compound & symmetry & case & functional & remark & result \\
\hline
ScNiB3 & P3m1 & - & ML-r²SCAN & - & electron-phonon resistivity at 300 K 27.2 μΩ·cm \\
monoclinic Sr$_3$Fe$_2$P$_6$Ir$_4$O$_{24}$ & P2$_1$/c & - & ML-r²SCAN+U & - & effective mass (holes) 14.3 m₀ \\
Ti4Co3Al2 & C2/m & - & ML-r²SCAN & - & enthalpy of formation -0.35 eV/atom \\
triclinic Al$_{11}$O$_{15}$N & P1 & substitutional C on the N site & ML-r²SCAN with HSE06 band edges & further charges may be stable & (1+/0) thermodynamic transition level above the valence band edge 1.68 eV \\
cubic ScNb$_2$Pd & F$\bar{4}$3m & (110) face & ML-r²SCAN & - & surface energy per unit area 1.80 J/m^2 \\
stack of two LuSe$_3$ monolayers & - & - & ML-r²SCAN+rVV10 & this method failed a lab check & interfacial work of separation 0.385 J/m^2 \\
stack of two ReTeS monolayers & - & - & ML-r²SCAN+rVV10 & this method failed a lab check & interfacial work of separation 0.334 J/m^2 \\
Ag2TiSe3 & Imm2 & Cr on Ti's site & ML-HSE & further charges may be stable & (0/1−) thermodynamic transition level above the valence band edge 0.27 eV \\
tetragonal Mn$_2$Fe$_9$Si$_4$Pt$_9$ & P4/mmm & - & ML-r²SCAN & - & ω$_p$ 3.73 eV \\
orthorhombic Ca$_2$Rh$_4$Bi$_3$ & Cmce & (201) face & ML-r²SCAN+rVV10 & - & surface energy per unit area 1.07 J/m^2 \\
tetragonal KNbO$_3$ & P4mm & temperature: 300 & ML-r²SCAN & - & lattice contribution to the thermal conductivity at room temperature (directional average, single isotope per element, r2SCAN + BTE) 6.1 W/mK \\
cubic YCuAl$_3$ & Fd$\bar{3}$m & (331) face & ML-r²SCAN & - & work function φ 3.89 eV \\
RuIn3P2Te2 & P-4m2 & - & ML-r²SCAN and r²SCAN+rVV10 & - & low-frequency dielectric constant 16.0 \\
wurtz-stannite Ag$_2$CdSiS$_4$ & - & substitutional Ge on the S site, in the growth that favours it most & ML-r²SCAN with HSE06 band edges & further charges may be stable & defect formation enthalpy with the Fermi energy at midgap 2.04 eV \\
film of titanium(0001) on Sr-terminated strontium hafnate (010) & - & - & ML-r²SCAN+rVV10 with HSE06 band edges & - & n-type SBH 1.14 eV \\
CdGeTa2O8 & C2/c & - & ML-r²SCAN & - & low-frequency dielectric constant 19.0 \\